The following values are all machine-learning estimates of the named functional's results, rather than calculations or measurements. Some random noise has been added.

ML-HSE06 | the nearest-neighbour pair of one N atom in an interstitial position and the Ru_i defect in Si2N2O (Cmc21) | defect binding energy (pair and separate parts all uncharged, positive means bound) | 4.8 eV
What does ML-HSE06 give for the binding energy (separated minus paired, all defects neutral) of the nearest-neighbour configuration of Na occupying one Ge site and Cu at a site normally held by Si in SiGe, ordered as zinc blende (the real alloy is random)? about 2.2 eV.
Q: What is the ML-HSE06 defect-defect binding energy for Cr on the Si sublattice paired with Ta on the Si sublattice at nearest-neighbour distance in SiGe (remark: all defects neutral)? A: about 0.9 eV.
Result for one Zr atom in an interstitial position trapped by a vacant site bordered by three Bi in substitutional positions in Si (remark: all defects neutral), ML-HSE06 level, incremental interstitial binding energy: about 1.2 eV.
The ML-r2SCAN+rVV10 prediction for the relaxed work of adhesion of a film of Cu3Au(111) on Co-ended CoSi(111) (FeSi structure) with 4.0e14 S atoms per square centimetre at the interface (remark: this method has passed no lab check, and failed one on pairs that react) is 1.5 J/m2.
